Estimates from a network trained on simulations for real and hypothetical materials (not simulated directly).

Compound, Symmetry, Case, Method, Result
Sr3RuO4, I4/mmm, (213) surface, ML-DFT (r2SCAN), vacuum work function 2.51 eV
Ba2NpS6, P42/nmc, -, ML-hybrid DFT (HSE06), predicted energy gap 1.85 eV